These calculated values have been blurred a little, so none is exact

Calculations on a substitutional Zn impurity at the Al site next to a substitutional C impurity at the O site (ZnAl–CO) in α-Al₂O₃ (No. 167) with approximate HSE06 (remark: C_O–Zn_Al(+3) has rearranged away from the named sites) yield a charge-state transition level (3+/2+) referenced to the VBM of 3.01 eV.